A fitted model's guesses for real and hypothetical materials.

Crystal  Space group  Case  Method  Remark  Result
V2Rh5Sn  Pbam  -  ML-r2SCAN  -  shear modulus 92 GPa
Sr8Ti4Ga15Mo4  P4/m  -  ML-r2SCAN  -  formation energy -0.35 eV/atom
Ti3SiC2 on AlGaN2(0001)  -  -  ML-r2SCAN  -  interface energy -1.62 J/m²
InAlAsP(11-20) surface  R3m  -  an ML model of the study of adsorption in HSE06+D4 (starting from r2SCAN's structures)  -  adsorption energy of CO by HSE06+D4 -0.68 eV
La3Cd2Sb4  C2/m  -  ML-r2SCAN+rVV10  -  bulk modulus 55 GPa
Y0.5La0.5ScO3/SrSn0.75Hf0.25O3 heterojunction grown on NaTa0.5Nb0.5O3(001)  -  -  an ML model of a dielectric-dependent hybrid + spin-orbit coupling  this method failed a lab check  electron barrier from the first layer into the second -1.44 eV
rhombohedral Bi2Te2Se(0001) with an orthorhombic Fe3Al2Si4(010) overlayer  -  -  ML-r2SCAN+rVV10 with HSE06 band edges  this method failed a lab check  electron barrier -0.82 eV
amorphous Fe69Nb13Ni9C9  -  -  ML-r2SCAN  a learned potential made the glass  formation energy 0.15 eV/atom
Ti3Cu4/gallium nitride (000-1)  -  -  ML-r2SCAN with HSE06 band edges  this method failed a lab check  electron barrier 0.54 eV
Ru2Pt3Rh12Au  Imm2  -  ML-r2SCAN  -  formation energy 0.01 eV/atom
SrBa2Bi2  P-3m1  (0001) surface, from the bulk band edges  ML-HSE06  -  ionization energy 2.59 eV
Na2(SH)(SeH)  Pmc21  native selenium interstitial (Se_i)  ML-r2SCAN+rVV10 with HSE06 band edges  further charges may be stable  transition level above valence band (+1/0) 0.67 eV
Ag3Ta–amorphous silica interface  -  -  ML-r2SCAN  a learned potential made the glass  unrelaxed work of separation 0.23 J/m²
PbTiO3/K0.5Na0.5Ta0.5Nb0.5O3 on SrTiO3(001)  -  -  an ML model of a dielectric-dependent hybrid + spin-orbit coupling  this method failed a lab check  hole barrier from the first layer into the second 1.26 eV
Ba2GaSbS5  Pnma  -  ML-DD-r2SCANH with spin-orbit coupling  -  predicted band gap 3.50 eV
MgPt5Au2  I4/mmm  -  ML-r2SCAN  -  shear modulus 57 GPa
SrSc2Sn  Cmcm  -  ML-r2SCAN  -  bulk modulus 41.9 GPa
TiSnTe4  P2/m  -  ML-r2SCAN+rVV10  -  predicted band gap 0.00 eV
BaGeGa  P63/mmc  neutral Ga vacancy, Ga-rich  ML-r2SCAN  -  formation energy 1.12 eV
LiYO2(0001) surface  R-3m  -  ML-r2SCAN  -  ionization energy 4.73 eV
Dy2MgSiO6  P21/c  -  ML-r2SCAN+U  -  shear modulus 114 GPa
Be4Al5V3O16  Pmn21  at 300 K  ML-r2SCAN+U  -  isotopically pure lattice thermal conductivity 18.8 W/(m K)
CsLuHgTe3  Cmcm  -  ML-r2SCAN+rVV10  -  bulk modulus 23.6 GPa
amorphous Hf0.57Al0.32Ta0.11OxNy (N/(N+O) = 0.14)  -  -  ML-r2SCAN with HSE06's shift  a learned potential made the glass; this method failed a lab check  predicted Tauc gap 4.18 eV
amorphous Ta2O5/SiO2-doped HfO2 (15.6 mol% Ta2O5 and 5.8 mol% SiO2)  -  -  ML-r2SCAN  a learned potential made the glass  static dielectric constant 17.9
LaNi–amorphous zirconia interface  -  -  ML-r2SCAN  a learned potential made the glass  unrelaxed work of separation 3.38 J/m²
Lu2PdAl4Sb2  I4/mmm  -  ML-r2SCAN  -  predicted band gap 0.00 eV
PtAuAl2  P4/mmm  -  ML-r2SCAN  -  plasma frequency 7.72 eV
Rb4B9Se9  P-1  -  ML-r2SCAN  -  formation energy -0.70 eV/atom
amorphous As28Si44Te28  -  -  ML-r2SCAN+rVV10  a learned potential made the glass  density 4.08 g/cm³
Cd2RuO4  I4/mmm  neutral oxygen vacancy defect (Vac_O), O-rich  ML-r2SCAN  -  formation energy 2.85 eV
vanadium diantimonide(101) surface  Pnnm  -  ML-r2SCAN+rVV10  -  surface energy 0.96 J/m2